Crystal & Theory & Remark & Ec − EF at the interface [eV] \\
\hline
PtTe/SnSe monolayer junction & ML-r²SCAN+rVV10 with HSE06 band edges & this method failed a lab check & 1.23 \\